Estimates, from a fitted model

For each compound: ML-estimated electrical resistivity [μΩ cm]; ML-estimated bulk modulus [GPa]
Co-Hg compound CoHg5: 55 49.7
Nb-Zr compound Nb0.2Zr0.8: 68 96
Gd4Co1.9Rh0.1InGe4: 165 89
hafnium monosulfide: 51 154
PtCrS2 (platinum chromium sulfide): 59 111
Hf3Si0.2Pd0.8: 138 133
Sr6Co25Te27 (strontium cobalt telluride): 226 50
ordered Sn0.75Ge0.25: 32.6 52